These notes report only estimates from a machine-learned model of what the named methods would give, not calculations or measurements. Some random noise has been added.

This section concerns the Cd–Ag complex (Cd_Ge–Ag_Ge) in diamond-cubic germanium (Fd3̄m), whose E_b (energy released on pairing) for neutral defects in surrogate HSE06 is 0.7 eV.
Using surrogate HSE06, we find that the pairing energy for neutral pair from neutral constituents (positive means attraction) for Sb on O's site next to Sn on Si's site in α-quartz SiO2 (P3221) is 0.66 eV.
Evaluating the E_bind for neutral pair from neutral constituents (positive = bound) for the Pt_i-Zr_i complex in germanium with surrogate HSE06 gives 1.1 eV.
The surrogate HSE06 value of the binding energy Eb (neutral defects, energy released on pairing) for a complex of the W interstitial and the Sc interstitial (W(i)–Sc(i)) in ZB InP is 0.53 eV.
If you need the relaxed work of separation for Au(001) deposited over 1 ML of fluorine on ScB2(10-11) (remark: not checked against measurements), surrogate r²SCAN gives about 0.04 J m⁻².
The surrogate r²SCAN data give the segregation energy per atom (most stable interface position minus a position inside the semiconductor) for an interstitial palladium atom placed at the ZrGe2-on-Ge(110) interface (remark: an idealized interface) as about -1.72 eV.
Evaluating the binding energy (> 0 is attractive) for neutral pair from neutral constituents for Alᵢ-Zr(Ge) in zincblende SiGe (#216, an ordered alloy) with surrogate HSE06 gives about 3.45 eV.
In the surrogate HSE06 description of the (O_Si–P_Ge) defect complex in zinc blende Si0.5Ge0.5 (ordered alloy phase), the binding energy (energy cost of separating the pair) for neutral defects is about 1.3 eV.
